Calculated results with some random noise added

We ran approximate hybrid DFT (HSE06) on the P-vacancy pair (PTe–VTe) in zinc-blende cadmium telluride (space group F-43m, cubic) and found that its complex binding energy (> 0 is attractive) for (P_Te–V_Te)• from P_Te′ + V_Te•• is 0.89 eV.

We ran approximate hybrid DFT (HSE06) on As on Ge's site next to a vacancy of Ge in diamond-cubic Ge (space group Fd-3m) and found that its complex binding energy (> 0 is attractive) for neutral defects is 1.51 eV.

We ran approximate hybrid DFT (HSE06) on the N-W pair (NO–WHf) in ordered Hf0.5Zr0.5O2 (space group Pc, monoclinic) (an ordered alloy) (remark: a level of N_O–W_Hf may be missing) and found that its complex binding energy (> 0 is attractive) for (N_O–W_Hf)× from N_O′ + W_Hf• is 1.2 eV.

We ran approximate hybrid DFT (HSE06) on Ga on Al's site next to Hf on Al's site in wurtzite AlN (space group P63mc) and found that its complex binding energy (> 0 is attractive) for (Ga_Al–Hf_Al)• from Ga_Al× + Hf_Al• is 0 eV.

When the Hf-N pair (HfY–NO) in cubic yttria is calculated with approximate hybrid DFT (HSE06), the complex binding energy (> 0 is attractive) for (Hf_Y–N_O)× from Hf_Y• + N_O′ is 0.81 eV.

When the F-Ti pair (FO–TiHf) in m-hafnia is calculated with approximate hybrid DFT (HSE06), the complex binding energy (> 0 is attractive) for (F_O–Ti_Hf)× from F_O• + Ti_Hf′ is 0.28 eV.

When the Be-O pair (BeB–ON) in h-boron nitride is calculated with approximate hybrid DFT (HSE06), the complex binding energy (> 0 is attractive) for neutral defects is 6.36 eV.

When a vacancy of Al next to a vacancy of O in theta-Al2O3 (space group C2/m) is calculated with approximate hybrid DFT (HSE06) (remark: v_Al(-3) may not be converged), the complex binding energy (> 0 is attractive) for (V_Al–V_O)′′ from V_Al′′′ + V_O• is 2.56 eV.

When the Al-B pair (AlSi–BSi) in 4H-silicon carbide is calculated with approximate hybrid DFT (HSE06), the complex binding energy (> 0 is attractive) for (Al_Si–B_Si)′ from Al_Si′ + B_Si× is 0.56 eV.

We ran approximate hybrid DFT (HSE06) on the Au-S pair (AuSi–SSi) in c-silicon and found that its complex binding energy (> 0 is attractive) for EF = Ev + Eg/2 is 1.86 eV.

When the Hf-vacancy pair (HfAl–VO) in rhombohedral LAO is calculated with approximate hybrid DFT (HSE06), the complex binding energy (> 0 is attractive) for p-type limit, EF = Ev is -1.29 eV.

When the C-C pair (CGa–CN) in wurtzite gallium nitride is calculated with approximate hybrid DFT (HSE06), the complex binding energy (> 0 is attractive) for (C_Ga–C_N)× from C_Ga• + C_N′ is 1.36 eV.

When the O-vacancy pair (ON–VSi) in sinoite (disilicon dinitride oxide) is calculated with approximate hybrid DFT (HSE06) (remark: O_N–v_Si can rearrange into a lower defect; v_Si(-3) may not be converged; v_Si can rearrange into a lower defect), the complex binding energy (> 0 is attractive) for (O_N–V_Si)′′ from O_N• + V_Si′′′ is 3.72 eV.

We ran approximate hybrid DFT (HSE06) on the Sc-Ta pair (ScZr–TaZr) in monoclinic zirconium dioxide (remark: the host may rearrange around Sc_Zr(+1)) and found that its complex binding energy (> 0 is attractive) for (Sc_Zr–Ta_Zr)•• from Sc_Zr• + Ta_Zr• is 0.05 eV.

When a sulfur–tungsten divacancy (VS–VW) in 2H-tungsten disulfide (space group P63/mmc, hexagonal) is calculated with approximate hybrid DFT (HSE06) (remark: a lower state of v_S–v_W(-1) may be missing), the complex binding energy (> 0 is attractive) for (V_S–V_W)′ from V_S× + V_W′ is 2.09 eV.

We ran approximate hybrid DFT (HSE06) on the vacancy-H pair (V_Si–H_i) in zircon-type ZrSiO4 (remark: the host may rearrange around v_Si–H_i(0); v_Si(0) can rearrange into a lower defect; the host may rearrange around v_Si(0); v_Si can rearrange into a lower defect) and found that its complex binding energy (> 0 is attractive) for neutral defects is 5.72 eV.

When the N-Zr pair (NO–ZrLa) in A-type lanthana is calculated with approximate hybrid DFT (HSE06), the complex binding energy (> 0 is attractive) for (N_O–Zr_La)× from N_O′ + Zr_La• is 0.58 eV.

We ran approximate hybrid DFT (HSE06) on the B-C pair (BSi–CSi) in beta-silicon nitride and found that its complex binding energy (> 0 is attractive) for (B_Si–C_Si)• from B_Si× + C_Si• is 1.05 eV.

We ran approximate hybrid DFT (HSE06) on a sulfur divacancy (VS–VS) in 2H-molybdenum disulphide (remark: v_S–v_S(-3) has its parts in two layers) and found that its complex binding energy (> 0 is attractive) for (V_S–V_S)′′′ from V_S′′ + V_S′ is 0.39 eV.

When interstitial O next to interstitial O in InGaZnO4 (space group P2/m) (an ordered alloy) is calculated with approximate hybrid DFT (HSE06), the complex binding energy (> 0 is attractive) for (O_i–O_i)′′ from O_i′′ + O_i× is 0.01 eV.

We ran approximate hybrid DFT (HSE06) on the F-Si pair (FO–SiGe) in rutile germania (space group P42/mnm, tetragonal) and found that its complex binding energy (> 0 is attractive) for neutral defects is 0.1 eV.

When the Be-Mg pair (BeIn–MgIn) in ZB indium phosphide is calculated with approximate hybrid DFT (HSE06), the complex binding energy (> 0 is attractive) for (Be_In–Mg_In)× from Be_In′ + Mg_In′ + 2 h⁺ is 0.14 eV.

We ran approximate hybrid DFT (HSE06) on Al on Si's site next to Hf on Si's site in α-quartz SiO2 (space group P3221) and found that its complex binding energy (> 0 is attractive) for neutral defects is 0.17 eV.

We ran approximate hybrid DFT (HSE06) on B on Ga's site next to a vacancy of As in zinc-blende GaAs (space group F-43m) (remark: B_Ga–v_As can rearrange into a lower defect; v_As can rearrange into a lower defect) and found that its complex binding energy (> 0 is attractive) for neutral defects is 0.43 eV.